Surrogate-model predictions (not simulated directly).

With ML-r²SCAN, we obtain for LaZn₂SiGe (P2/c) a maximum plasma frequency of 5.1 eV. Calculations on Ca3Zn2O5 (Pmn21) with ML-HSE yield an optical index n of 1.9. With ML-r²SCAN, we obtain for BaAlAuSr (P3) an incompressibility K of 22 GPa. With ML-r²SCAN, we obtain for HfIr₆In (P4/mmm) an absorptive part ε_2 of the interband dielectric function averaged from 800 to 2500 nm of 52. With ML-r²SCAN, we obtain for Sm₆CrSn₂S₁₄ (P1) (remark: 4f levels left out) a linear pressure coefficient of E_g of -7 meV/GPa. With ML-r²SCAN+D4, we obtain for SbSeCl (C2/m) a magnetic moment per atom of 0.00 μB/atom. With ML-r²SCAN, we obtain for Gd5O4 (R-3m) a ratio of bulk modulus to shear modulus of 2.1. With ML-r²SCAN, we obtain for HfMoGaC (P6₃mc) a Young's modulus E of 276 GPa. Calculations on Ti₃Ta₂Pd₂ (R3̄m) with ML-r²SCAN yield an rms Fermi velocity ⟨v_F²⟩^(1/2) of 2.8 ×10⁵ m/s. Calculations on BaLaIrSe₄IF (Pc) with ML-r²SCAN+rVV10 yield a cohesive energy (E_coh) of 4.8 eV/atom. Calculations on V₃B₄ (001) (Immm) on AlGaN₂ (100) (Pmc2₁) [wurtzite (11-20)] with ML-r²SCAN+rVV10 yield a potential step due to the interface dipole of -0.1 eV. Calculations on Bi₂Si₂O₇ (C2/m) with ML-r²SCAN yield an optical index n of 2.0. Calculations on NdSmTl₂Sb₄O₁₆ (C2/c) (at T = 300 K) with ML-r²SCAN yield a percentage contribution of four-phonon processes to the scattering of heat-carrying phonons of 5.7. With ML-r²SCAN, we obtain for YRuSi (Imma) a localized surface plasmon resonance quality factor −ε_1/ε_2 at 633 nm of 0.0. Calculations on La3Al5 (Pmm2) with ML-r²SCAN yield a maximum plasma frequency of 2.8 eV. Calculations on AgFe₂P₂ (I4/mmm) with ML-r²SCAN yield a C12 of 63 GPa. With ML-r²SCAN, we obtain for BeCN₂ (I4̄2d) an incompressibility K of 121 GPa. Calculations on a Ba₂SiTe₂S₂(001) slab (P2₁/m) with ML-r²SCAN+rVV10 yield an estimated band gap at the surface of 1.9 eV. Calculations on WMoSe₂O₂ (P6̄m2) with ML-r²SCAN + spin-orbit coupling yield a r²SCAN energy gap with spin-orbit interaction of 0.6 eV. Calculations on Sc₄P₃ (I4̄3d) with ML-r²SCAN+rVV10 yield a reflectivity at 650 nm of 39 %. With ML-r²SCAN+rVV10, we obtain for H₂₆WC₂₈N₁₄Cl₂O₉ (P1̄) an estimated change in band gap per unit volumetric strain of 0.6 eV. With ML-r²SCAN+U, we obtain for Hf3ZrBi9Pb3F24 (R3m) an incompressibility K of 44 GPa. Calculations on Na₆MgCo₂Sb₂O₁₀ (I4̄) with ML-r²SCAN+U yield a C44 of 45 GPa. Calculations on Li₈Ta₃W₂Sb₅O₃₀ (P1) with ML-HSE yield an optical index n of 2.0. With ML-r²SCAN+rVV10 and r²SCAN, we obtain for Ga₄SnSb₂Te (I4̄2m) a polaron mass for holes of 0.23 m_e. With ML-r²SCAN with HSE06 band edges, we obtain for La4Rh3 on AlN(000-1) (remark: this method failed a lab check) a p-type Schottky barrier of 3.1 eV. With ML-r²SCAN, we obtain for LaSbCuGe₂ (I4̄m2) a reflectivity at 550 nm of 57 %. Calculations on MgSnF6 (Fm-3m) with ML-GW (G0W0@r²SCAN) yield an estimated lowest direct bandgap including spin-orbit interaction of 9.1 eV. Calculations on Tb₃Au₃Ga₈ (Immm) with ML-r²SCAN yield an incompressibility K of 96 GPa. With ML-DD-r²SCANH with spin-orbit coupling, we obtain for In₄Te₃S (P6₃mc) a DD-r2SCANH minimum direct gap minus fundamental gap of 0.00 eV. With ML-r²SCAN, we obtain for CaMgHf2O6 (R3) a conduction-band effective mass parallel to the ab plane of 2.2 m_e. Calculations on HgAl₅S₈ (F4̄3m) with ML-r²SCAN yield a reflectivity at 450 nm of 20 %.